Predictions of a model fitted to DFT for materials that may not exist (not simulated directly).

BaHf3V8O24 in P-1 by ML-DFT-HSE06 → E_f -2.8 eV/atom
triclinic tin(IV) iodate (Sn(IO₃)₄) in P-1, #2, Ni-on-Sn substitution by ML-DFT-HSE06 (remark: further charges may be stable) → acceptor ionization energy (0/1-) 0.8 eV
fcc platinum(100) grown on orthorhombic Ba₂ZnSb₂(010) by ML-r2SCAN+rVV10 (remark: this method failed a lab check) → work of separation (WoS) 2.3 J/m^2
Si0.125Ge0.875/Si0.84375Ge0.15625 on Ge(001) by ML-HSE06 with spin–orbit coupling (remark: this method failed a lab check) → valence band offset E_v(Si₀.₁₂₅Ge₀.₈₇₅) − E_v(Si₀.₈₄₃₇₅Ge₀.₁₅₆₂₅) 0.4 eV
trigonal Ca₄PtSrZn₅ in P3m1, #156 by ML-DFT-r2SCAN → E_f -0.4 eV/atom
rhombohedral Ge₂KPd₄ in R-3m, #166 by ML-DFT-r2SCAN → estimated band gap 0.0 eV
monoclinic Ge₂LaZr₂ (11-2) surface in P2₁/m, #11 by ML-RPBE → adsorption energy of atomic nitrogen at the GGA-RPBE level -2.3 eV
orthorhombic Se₄SnY₂ (031) surface in Pnma, #62 by ML-r2SCAN+rVV10 → valence band maximum below the vacuum level 5.2 eV